Estimated by a model fitted to DFT

| Crystal | Functional | Remark | Result |
|---|---|---|---|
| cubic Rb2O (110) on top of SiO2 (100) (P41212) | ML-predicted r2SCAN+rVV10 | - | work of separation per unit area 3.57 J/m² |
| cubic TbZn (111) on top of hexagonal Zr (10-11) | ML-predicted r2SCAN+rVV10 | - | work of separation per unit area 2.75 J/m² |
| tetragonal Hf2Si (101) on top of cubic Al (100) | ML-predicted r2SCAN+rVV10 | - | work of separation per unit area 2.94 J/m² |
| VN (001) with a CuAu (101) overlayer | ML-predicted r2SCAN+rVV10 | this method has passed no lab check, and failed one on pairs that react | interface separation energy 1.54 J/m² |
| orthorhombic IrGe (001) on top of cubic Ag (100) | ML-predicted r2SCAN+rVV10 | - | work of separation per unit area 2.18 J/m² |
| Aea2 Si2CN4(100) on I4/mmm Ba2HfS4(001) | ML-predicted r2SCAN+rVV10 | - | work of separation per unit area 0.67 J/m² |
| orthorhombic YF3 (010) on top of cubic PbS (100) | ML-predicted r2SCAN+rVV10 | - | work of separation per unit area 0.33 J/m² |
| hexagonal NiAs (10-10) on top of orthorhombic Sr3SiO (100) | ML-predicted r2SCAN+rVV10 | this method failed a lab check: work of separation | work of separation per unit area 1.69 J/m² |
| trigonal IrGe4 (0001) on top of 6H SiC (0001)B | ML-predicted r2SCAN+rVV10 | this method failed a lab check: work of separation | work of separation per unit area 2.99 J/m² |
| cubic TbHg (110) on top of rhombohedral Ni3C (11-23) | ML-predicted r2SCAN+rVV10 | - | work of separation per unit area 3.46 J/m² |
| hexagonal Hf5Ge3 (0001) on top of cubic LaH2 (111) | ML-predicted r2SCAN+rVV10 | - | work of separation per unit area 1.81 J/m² |
| MgCO3 (10−14) with a Sr (001) overlayer | ML-predicted r2SCAN+rVV10 | this method failed a lab check: a work of adhesion's change between two substrates | interface separation energy 0.63 J/m² |
| NiSi2 (111) with an In (101) overlayer | ML-predicted r2SCAN+rVV10 | this method has passed no lab check, and failed one on pairs that react | interface separation energy 1.39 J/m² |
| orthorhombic ZnAs (001) on top of tetragonal ZnF2 (101) | ML-predicted r2SCAN+rVV10 | - | work of separation per unit area 0.65 J/m² |
| cubic Ti3InN (111) on top of cubic LaB6 (111) | ML-predicted r2SCAN+rVV10 | - | work of separation per unit area 3.52 J/m² |
| cubic Ir2P (111) on top of tetragonal TaRu (110) | ML-predicted r2SCAN+rVV10 | - | work of separation per unit area 4.77 J/m² |